Rough figures, taken from calculations and perturbed at random

{"compound": "SiGe, ordered as zinc blende (the real alloy is random)", "system": "carbon atom occupying a silicon site next to a vacancy on the silicon site", "method": "approximate HSE06", "remark": "C_Si–v_Si(-2) can rearrange into a lower defect; C_Si–v_Si(-3) can rearrange into a lower defect; C_Si–v_Si can rearrange into a lower defect; at or just beyond a band edge in HSE06", "E_C − ε(-2/-3) [eV]": -0.05}
{"compound": "monoclinic HfO2", "space_group": "P21/c", "system": "W at a Hf site next to an O vacancy", "method": "approximate HSE06", "charge transition level (-1/-2) below the conduction band minimum [eV]": 0.82}
{"compound": "bulk hexagonal BN", "system": "oxygen on the nitrogen site beside oxygen on the nitrogen site", "method": "approximate HSE06", "remark": "the host may rearrange around O_N–O_N(-2)", "transition level below conduction band (-1/-2) [eV]": -0.17}
{"compound": "CaF2", "space_group": "Fm-3m", "system": "F vacancy", "method": "approximate HSE06", "+1/0 transition level relative to the CBM (downward) [eV]": 2.12}
{"compound": "MgO", "space_group": "Fm-3m", "system": "Ga_Mg-V_Mg pair", "method": "approximate HSE06", "ε(+2/+1) measured down from the conduction band edge [eV]": 6.43}
{"compound": "beta-Ga2O3", "space_group": "C2/m", "system": "N in place of one O atom paired with a H_i interstitial", "method": "approximate HSE06", "transition level below conduction band (+3/+2) [eV]": 2.9}
{"compound": "cubic diamond (C)", "system": "O on C's site", "method": "approximate HSE06", "charge transition level (+1/0) below the conduction band minimum [eV]": 3.24}
{"compound": "alpha-quartz SiO2", "space_group": "P3221", "system": "extra, interstitial Na atom beside Mg at a Si site", "method": "approximate HSE06", "CBM-referenced depth of ε(0/-1) [eV]": 5.65}